The ML-estimated band gap of BaH4N2 is usually quoted as 3.38 eV.
Students should remember that CsAuS0.5Mo1.5O8 has an ML-estimated band gap of 1.7 eV.
The ML-estimated bandgap of Sr3Se3Cl0.9Br0.1O8 equals 4.66 eV.
> what's the room-temperature ML-estimated band gap of CuTm2Te4?
0.90 eV
Na2ZnGe0.8Si1.2Te6 exhibits an ML-estimated band-gap energy of 1.78 eV.
Take the ML-estimated band gap E_g of LuSiNO2 to be 5.35 electronvolts.
OK so Er0.95Sc0.05ClSe has an ML-estimated band gap of 3.2 eV.
The ML-estimated band gap characteristic of Cs1.8Na1.2GdBr6 is 4.6 electronvolts.